Properties predicted by machine learning for real and hypothetical materials (not simulated directly):

formula & symmetry & method & remark & result \\
\hline
BeCo/AlN (000$\bar{1}$) stack & - & ML-r2SCAN with HSE06 band edges & this method failed a lab check & E$_F$ − E$_v$ at the interface 3.31 eV \\
C$_{12}$O$_{12}$Br$_4$N$_2$Pd & No. 2 & ML-r²SCAN & - & band gap E$_g$ neglecting spin-orbit coupling (r2SCAN) 1.68 eV \\